A fitted model's guesses for possibly hypothetical materials (not calculations)

Within ML-r2SCAN, AlGa₅Sn (P4/mmm) is found to have a Q_LSP (−ε′/ε″) at 633 nm of 2.06.